Estimated by a model fitted to DFT

Cu₂SnTe₃ (121) [Imm2] grown on ScAlN₂ (100) [Pmc2₁] [wurtzite (11-20)]
functional: ML-r2SCAN+rVV10
remark: this method failed a lab check: work of separation
work of separation: 1.15 J/m²